1. trigonal In2NiSn3 (space group P3m1): ML-DFT (r2SCAN) estimated band gap Eg 0.00 eV
2. trigonal Zr3C2Mg2 (space group P-3m1): ML-DFT (r2SCAN) bulk modulus K 91 GPa
3. tetragonal Hg4BeAl2Te8 (space group I-4m2): ML-r2SCAN+rVV10 shear elastic modulus 17.6 GPa
4. monoclinic AlGaPd13 (space group C2/m): ML-DFT (r2SCAN) bulk modulus K 179 GPa
5. Nb7B4C4 (space group Immm), (011) surface: ML-DFT (r2SCAN) E_vac − EF 3.87 eV
6. monoclinic Ba5Au3 (space group C2/m), (31-1)-oriented surface: ML-DFT (r2SCAN) E_vac − EF 2.37 eV
7. BaBr2F8 (space group I-4): ML-DFT (r2SCAN) mh* 18.5 m_e
8. rhombohedral Sb2Te3 (antimony(III) telluride) (space group R-3m), Te vacancy (V(Te)) diffusion, ion charge: -2, path: the easiest: ML-r2SCAN+rVV10 on a learned potential's paths diffusion barrier 0.83 eV